Approximate values: calculated results with some random noise added.

In the approximate r²SCAN description of Sb in place of Ge or Si at the interface of Si0.75Ge0.25 on Si(001) (1.69×10¹⁴ per cm²) (remark: the alloy is an ordered stand-in), the partition energy in Si<sub>0.75</sub>Ge<sub>0.25</sub> relative to Si is about -0.07 eV.
For a substitutional Mg impurity (Al or Ga site) at the AlAs/GaAs(001) interface (1.56·10¹⁴ at./cm²), the E(dopant in AlAs) − E(dopant in GaAs) expected from approximate r²SCAN is -0.01 eV.
Approximate HSE puts the E(dopant in Al<sub>0.5</sub>Ga<sub>0.5</sub>As) − E(dopant in GaAs) for a substitutional In impurity (Al or Ga site) at the Al<sub>0.5</sub>Ga<sub>0.5</sub>As/GaAs(001) interface (1.56·10¹⁴ at./cm²) at about -0.08 eV.
Based on approximate r²SCAN, the partition energy in Si<sub>0.5</sub>Ge<sub>0.5</sub> relative to Si for C in place of Ge or Si at the interface of Si0.5Ge0.5 on Si(001) (1.69×10¹⁴ per cm²) (remark: the alloy is an ordered stand-in) is estimated at 0.17 eV.
Method: approximate r²SCAN; property: partition energy in Si<sub>0.5</sub>Ge<sub>0.5</sub> relative to Ge; structure: Si<sub>0.5</sub>Ge<sub>0.5</sub> on Ge(001) with a substitutional C impurity (Ge or Si site) at the interface (1.55·10¹⁴ at./cm²) (remark: the alloy is an ordered stand-in); value: -0.14 eV.
Within the approximate HSE approximation, the E(dopant in In<sub>0.5</sub>Ga<sub>0.5</sub>P) − E(dopant in GaAs) for a substitutional Si impurity (Ga or In site) at the In<sub>0.5</sub>Ga<sub>0.5</sub>P/GaAs(001) interface (1.56·10¹⁴ at./cm²) takes the value about -0.31 eV.
Within approximate HSE, the partition energy in Si<sub>0.5</sub>Ge<sub>0.5</sub> relative to Si for antimony occupying Ge or Si lattice sites at the interface of Si<sub>0.5</sub>Ge<sub>0.5</sub> on (110)-oriented silicon (1.19·10¹⁴ at./cm²) (remark: the alloy is an ordered stand-in) comes to about -0.03 eV.
Approximate r²SCAN puts the partition energy ΔE (in Si − in Si<sub>0.75</sub>Ge<sub>0.25</sub>) for thallium occupying germanium or silicon sites at the interface of silicon grown on (001)-oriented Si<sub>0.75</sub>Ge<sub>0.25</sub> (1.66·10¹⁴ at./cm²) (remark: the alloy is an ordered stand-in) at about 0.02 eV.
What does approximate r²SCAN give for the E(dopant in In<sub>0.5</sub>Al<sub>0.5</sub>P) − E(dopant in In<sub>0.5</sub>Ga<sub>0.5</sub>P) of an interfacial Be impurity occupying the Al, Ga or In site in the In<sub>0.5</sub>Al<sub>0.5</sub>P-on-In<sub>0.5</sub>Ga<sub>0.5</sub>P(001) heterostructure (1.55·10¹⁴ at./cm²)? about 0.33 eV.
In the approximate r²SCAN description of antimony occupying Ge or Si lattice sites at the interface of Si<sub>0.5</sub>Ge<sub>0.5</sub> on (111)-oriented silicon (1.95·10¹⁴ at./cm²) (remark: the alloy is an ordered stand-in), the partition energy in Si<sub>0.5</sub>Ge<sub>0.5</sub> relative to Si is about 0.1 eV.
In the approximate r²SCAN description of Ge on (001)-oriented Si<sub>0.25</sub>Ge<sub>0.75</sub> with N occupying Ge or Si lattice sites at the interface (1.59·10¹⁴ at./cm²) (remark: another sort of site lies lower; the alloy is an ordered stand-in), the partition energy ΔE (in Ge − in Si<sub>0.25</sub>Ge<sub>0.75</sub>) is about 0.09 eV.
The approximate r²SCAN data give the E(dopant in AlN) − E(dopant in GaN) for Cu as an interstitial at the interface of AlN on GaN(0001) (2.85×10¹⁴ per cm²) as about 0.91 eV.
Result for an interstitial Cl atom at the Si<sub>0.75</sub>Ge<sub>0.25</sub>-on-Si(110) interface (1.19·10¹⁴ at./cm²) (remark: the alloy is an ordered stand-in), approximate r²SCAN level, partition energy in Si<sub>0.75</sub>Ge<sub>0.25</sub> relative to Si: -0.03 eV.
Within approximate r²SCAN, the E(dopant in In<sub>0.5</sub>Al<sub>0.5</sub>As) − E(dopant in InP) for F as an interstitial at the interface of In0.5Al0.5As on InP(001) (1.43×10¹⁴ per cm²) comes to -0.6 eV.
Approximate r²SCAN E(dopant in In<sub>0.5</sub>Al<sub>0.5</sub>As) − E(dopant in InP) for a substitutional Zn impurity (Al or In site) at the In<sub>0.5</sub>Al<sub>0.5</sub>As/InP(001) interface (1.43·10¹⁴ at./cm²): about -0.03 eV.
The short answer is that the approximate r²SCAN solute energy difference (germanium interior minus silicon interior) for a substitutional Pb impurity (Ge or Si site) at the Ge-on-Si(001) interface (1.69·10¹⁴ at./cm²) is -0.18 eV.
